Cd0.125Zn0.875O/In0.1875Al0.8125N heterojunction on a (10−10) Al0.1875Ga0.8125N substrate
functional: ML-HSE06 with spin–orbit coupling
remark: this method failed a lab check
valence band offset (Cd0.125Zn0.875O relative to In0.1875Al0.8125N): 0.5 eV

Hg0.25Zn0.75Se0.625Te0.375/In0.125Al0.1875Ga0.6875Sb heterojunction on a (110) InP substrate
functional: ML-HSE06 with spin–orbit coupling
remark: this method failed a lab check
valence band offset (Hg0.25Zn0.75Se0.625Te0.375 relative to In0.125Al0.1875Ga0.6875Sb): -1.1 eV

GaAs0.0625Sb0.9375/In0.125Al0.875Sb0.8125N0.1875 heterojunction on a (001) GaAs substrate
functional: ML-HSE06 with spin–orbit coupling
remark: this method failed a lab check
valence band offset (GaAs0.0625Sb0.9375 relative to In0.125Al0.875Sb0.8125N0.1875): 0.5 eV

In0.5Al0.5As/In0.5625Al0.4375Sb on GaSb(001)
functional: ML-HSE06 with spin–orbit coupling
remark: this method failed a lab check
valence band offset (In0.5Al0.5As relative to In0.5625Al0.4375Sb): -0.7 eV

Al0.625Ga0.375As/In0.25Al0.125Ga0.625As0.5P0.5 heterojunction on a (001) In0.25Ga0.75As substrate
functional: ML-HSE06 with spin–orbit coupling
remark: this method failed a lab check
valence band offset (Al0.625Ga0.375As relative to In0.25Al0.125Ga0.625As0.5P0.5): -0.1 eV

In0.4375Al0.0625Ga0.5As0.5P0.5/Si0.03125Ge0.96875 heterojunction on a (001) Al0.5Ga0.5As substrate
functional: ML-HSE06 with spin–orbit coupling
remark: this method failed a lab check
valence band offset (In0.4375Al0.0625Ga0.5As0.5P0.5 relative to Si0.03125Ge0.96875): -0.7 eV

GaAs0.875P0.125/GaAs heterojunction on a (001) GaSb substrate
functional: ML-HSE06 with spin–orbit coupling
remark: this method failed a lab check
valence band offset (GaAs0.875P0.125 relative to GaAs): 0.0 eV

In0.3125Ga0.6875Sb/In0.125Al0.625Ga0.25As0.3125Sb0.6875 heterojunction on a (001) In0.25Al0.75Sb substrate
functional: ML-HSE06 with spin–orbit coupling
remark: this method failed a lab check
valence band offset (In0.3125Ga0.6875Sb relative to In0.125Al0.625Ga0.25As0.3125Sb0.6875): 0.3 eV

In0.125Al0.5Ga0.375N/In0.0625Ga0.9375N heterojunction on a (0001) AlN substrate
functional: ML-HSE06 with spin–orbit coupling
remark: this method failed a lab check
valence band offset (In0.125Al0.5Ga0.375N relative to In0.0625Ga0.9375N): -0.3 eV

In0.1875Al0.6875Ga0.125N/In0.375Al0.5625Ga0.0625N heterojunction on a (10−10) AlN substrate
functional: ML-HSE06 with spin–orbit coupling
remark: this method failed a lab check
valence band offset (In0.1875Al0.6875Ga0.125N relative to In0.375Al0.5625Ga0.0625N): -0.4 eV

CdS0.75Te0.25/In0.25Al0.75As0.25Sb0.75 heterojunction on a (001) GaSb substrate
functional: ML-HSE06 with spin–orbit coupling
remark: this method failed a lab check
valence band offset (CdS0.75Te0.25 relative to In0.25Al0.75As0.25Sb0.75): -1.0 eV

AlP0.9375Sb0.0625/AlAs0.4375P0.5625 heterojunction on a (001) GaAs substrate
functional: ML-HSE06 with spin–orbit coupling
remark: this method failed a lab check
valence band offset (AlP0.9375Sb0.0625 relative to AlAs0.4375P0.5625): 0.1 eV

In0.75Ga0.25As0.8125Sb0.1875/AlP0.0625Sb0.9375 on In0.375Ga0.625Sb(001)
functional: ML-HSE06 with spin–orbit coupling
remark: this method failed a lab check
valence band offset (In0.75Ga0.25As0.8125Sb0.1875 relative to AlP0.0625Sb0.9375): 0.1 eV

Ge0.96875Sn0.03125/Ge on Si0.5Ge0.5(110)
functional: ML-HSE06 with spin–orbit coupling
remark: this method failed a lab check
valence band offset (Ge0.96875Sn0.03125 relative to Ge): 0.1 eV

Si0.25Ge0.75/GaAs0.6875Sb0.3125 heterojunction on a (110) GaAs substrate
functional: ML-HSE06 with spin–orbit coupling
remark: this method failed a lab check
valence band offset (Si0.25Ge0.75 relative to GaAs0.6875Sb0.3125): -0.1 eV

Al0.3125Ga0.6875As0.6875P0.3125/In0.125Al0.875As heterojunction on a (001) AlAs0.25P0.75 substrate
functional: ML-HSE06 with spin–orbit coupling
remark: this method failed a lab check
valence band offset (Al0.3125Ga0.6875As0.6875P0.3125 relative to In0.125Al0.875As): 0.1 eV